Surrogate-model predictions

## interface between Al (111) and IrSi (011) (MnP type)
ML-predicted r2SCAN+rVV10 results
remark: this method has passed no lab check, and failed one on pairs that react
work of interfacial separation per unit area: 2.6 J/m2

## Ti5Se4 (100)/CoPt (101)
ML-predicted r2SCAN+rVV10 results
interface separation energy: 2.32 J/m2

## PdHg (101)/KPrO2 (0001)
ML-predicted r2SCAN+rVV10 results
remark: this method failed a lab check: work of separation
interface separation energy: 0.5 J/m2

## interface between Ba (110) and Ta2C (0001) (anti-CdI2 type)
ML-predicted r2SCAN+rVV10 results
remark: this method has passed no lab check, and failed one on pairs that react
work of interfacial separation per unit area: 1.88 J/m2